# Estimates from a network trained on simulations for materials that may not exist (not first-principles results)

Sr₂Zn₂AsP₂ (C2/m) was studied in ML-DFT (r2SCAN), where its vibrational free energy at 50 K equals 29.1 meV atom⁻¹.
Within ML-DFT (r2SCAN), SrIr (Cmcm) is found to have a vibrational free energy at 50 K of 18.4 meV atom⁻¹.
Within ML-r2SCAN+rVV10, SrRaSeTe (R3m) is found to have a vibrational free energy at 50 K of 15.4 meV atom⁻¹.
Within ML-r2SCAN+rVV10, Zr(SeO3)2 (Pa-3) is found to have a vibrational free energy at 50 K of 67.6 meV atom⁻¹.
Ba₃Ge₂P₄ (R32) was studied in ML-r2SCAN+rVV10, where its vibrational free energy at 50 K equals 30.6 meV atom⁻¹.
BiCrO₃ (Pnma) was studied in ML-r2SCAN+U, where its vibrational free energy at 50 K equals 58.0 meV atom⁻¹.
Gd₇BiO₁₂ (I2₁2₁2₁) was studied in ML-DFT (r2SCAN), where its vibrational free energy at 50 K equals 50.7 meV atom⁻¹.
Cs₃MgH₅ (I4/mcm) was studied in ML-DFT (r2SCAN), where its vibrational free energy at 50 K equals 78.2 meV atom⁻¹.
Ba₂CuZnO₂Te₂ (P3m1) was studied in ML-DFT (r2SCAN), where its vibrational free energy at 50 K equals 29.6 meV atom⁻¹.
FeAl₂O₄ (I4₁/amd) was studied in ML-r2SCAN+U, where its vibrational free energy at 50 K equals 81.5 meV atom⁻¹.
Within ML-DFT (r2SCAN), LiBaFeS₃ (P2₁/c) is found to have a vibrational free energy at 50 K of 37.3 meV atom⁻¹.
Within ML-r2SCAN+rVV10, PtMoO₃ (P2₁/m) is found to have a vibrational free energy at 50 K of 69.6 meV atom⁻¹.